Surrogate-model predictions for materials that may not exist (not first-principles results).

[ML-DFT (r2SCAN)] amorphous Sc49Si36Ti15 oxynitride with 37% N (remark: a learned potential made the glass): estimated electronic gap counting tail states = 2.38 eV
[ML-r²SCAN+D3] amorphous Ge19S36Se45 (remark: a learned potential made the glass): estimated bandgap without tail states = 2.02 eV
[ML-DFT (r2SCAN)] amorphous Si39La36Sr19Ti6 oxide (remark: a learned potential made the glass): estimated electronic gap counting tail states = 3.88 eV
[ML-r²SCAN+D3] amorphous Te17Sb83 (remark: a learned potential made the glass): estimated bandgap without tail states = 0.96 eV